Estimates from a network trained on simulations for possibly hypothetical materials

rhombohedral BiCs4Ga3S8 [R-3m]
functional: ML-r2SCAN+rVV10
me*: 0.6 m0

Cs2Ag2PoBr6 [C2/c]
functional: ML-r2SCAN+rVV10
me*: 0.7 m0

orthorhombic C5H6Br2N2O2 [Pnma]
functional: ML-r2SCAN+rVV10
me*: 5 m0

orthorhombic O4PbTi [Cmmm], carriers: electrons
functional: ML-HSE06 with spin-orbit coupling where it matters, over all directions
me*: 0.4 m0

hexagonal Ba4O12Ru3Sr [P63mc]
functional: ML-HSE06 with spin-orbit coupling where it matters, over all directions
me*: 7 m0

orthorhombic LaLi2N4Tc [Pmn21]
functional: ML-r²SCAN
me*: 2.2 m0

monoclinic AuCs2N2Si [P2]
functional: ML-r²SCAN
me*: 0.6 m0

hexagonal CdClHO [P63mc]
functional: ML-r2SCAN+rVV10, without spin-orbit coupling, over all directions
me*: 0.3 m0

Eu2Sn3Ge6PbBr24 [R3m]
functional: ML-r2SCAN+rVV10
me*: 0.9 m0

monoclinic BrH16OPSb16 [P21]
functional: ML-r2SCAN+rVV10
me*: 0.8 m0

tetragonal Hf2Se7Sr3 [I4/mmm]
functional: ML-r2SCAN+rVV10
me*: 0.26 m0

Ca16As7PSe4 [I-42d]
functional: ML-r2SCAN+rVV10
me*: 1.2 m0

orthorhombic Cl6EuRbTc [Pna21]
functional: ML-r2SCAN+rVV10
me*: 11 m0

triclinic C38H28Ge2O8 [P-1]
functional: ML-r2SCAN+rVV10
me*: 8 m0

monoclinic Cd8O23 [P2/c]
functional: ML-r2SCAN+U
me*: 6 m0

Cs3LaBi2S6 [C2/m]
functional: ML-r2SCAN+rVV10
me*: 0.6 m0

rhombohedral Ba3Cr2S6 [R-3c]
functional: ML-r²SCAN
me*: 3 m0

orthorhombic Ca3O7Sn2 [Cmc21]
functional: ML-r²SCAN
me*: 0.4 m0

cubic BaCoH6K [F-43m]
functional: ML-r²SCAN
me*: 1.0 m0

trigonal Ga2InN4Y [P3m1]
functional: ML-r²SCAN
me*: 0.17 m0

Ce2Ta2O7F2 [C2/m]
functional: ML-r²SCAN
me*: 2.2 m0

MgSi6P4Pd [Pbcm]
functional: ML-r²SCAN
me*: 0.4 m0

triclinic C3H6N8Na2O4 [P-1]
functional: ML-r2SCAN+rVV10
me*: 13 m0

monoclinic C9Li14N4O3 [Pc]
functional: ML-r2SCAN+rVV10
me*: 1.9 m0

triclinic Cl2ITi [P-1]
functional: ML-r2SCAN+rVV10
me*: 7 m0

triclinic AuBiS2 [P1]
functional: ML-r2SCAN+rVV10
me*: 0.4 m0

tetragonal GaGe2LiN4 [I-42m]
functional: ML-r2SCAN+rVV10
me*: 0.26 m0

monoclinic BaF6MgV [C2/c]
functional: ML-r2SCAN+U
me*: 0.6 m0

lanarkite-type O5Pb2Se
functional: ML-r²SCAN
me*: 0.6 m0

orthorhombic BrCa2NbO4 [Pbcm]
functional: ML-r²SCAN
me*: 1.9 m0

tetragonal ordered LiIn0.5Ga0.5Te2 [I-4]
functional: ML-r2SCAN+rVV10
me*: 0.5 m0

orthorhombic ordered TiSn0.75Ge0.25F6 [Pbca]
functional: ML-r²SCAN
me*: 27 m0